Neural-network predictions for materials that may not exist (not calculations).

Q: What does ML-r2SCAN+rVV10 give for Hf2RhN (P4/mmm, #123)?
A: The visible transmittance T_vis at a film thickness of 10 nm is 36.0 %.

Q: What does ML-r2SCAN give for FeMg2Ag (Cmcm, #63)?
A: The visible transmittance T_vis at a film thickness of 10 nm is 23.2 %.

Q: What does ML-r2SCAN give for HfAgSn4Pd6 (P4/nmm, #129)?
A: The visible transmittance T_vis at a film thickness of 10 nm is 26.4 %.

Q: What does ML-r2SCAN+rVV10 give for Ca8Sb6Se6O9 (P4/mmm, #123)?
A: The visible transmittance T_vis at a film thickness of 10 nm is 65.4 %.

Task: estimate the ML-r2SCAN+U result for Ni3PtO6 (R3, #146).
Answer: visible transmittance T_vis at a film thickness of 10 nm 63.6 %

Q: What does ML-r2SCAN give for Ru3RhPdAuZn3 (P-6, #174)?
A: The visible transmittance T_vis at a film thickness of 10 nm is 15.2 %.

Task: estimate the ML-r2SCAN result for Al4PtN2 (Cmcm).
Answer: visible transmittance T_vis at a film thickness of 10 nm 48.2 %

Task: estimate the ML-r2SCAN result for Sr2RhFe3Ge4 (P-4m2).
Answer: visible transmittance T_vis at a film thickness of 10 nm 30.5 %

Q: What does ML-r2SCAN give for Y3Pt2Ag (Cmmm, #65)?
A: The visible transmittance T_vis at a film thickness of 10 nm is 48.4 %.

Q: What does ML-r2SCAN+rVV10 give for PbLa3I3 (I4132, #214)?
A: The visible transmittance T_vis at a film thickness of 10 nm is 59.0 %.

Task: estimate the ML-r2SCAN result for CaIr3Ga2 (P6/mmm, #191).
Answer: visible transmittance T_vis at a film thickness of 10 nm 33.0 %

Q: What does ML-r2SCAN give for Sr3Ca6Dy4Ag8 (Pc, #7)?
A: The visible transmittance T_vis at a film thickness of 10 nm is 44.5 %.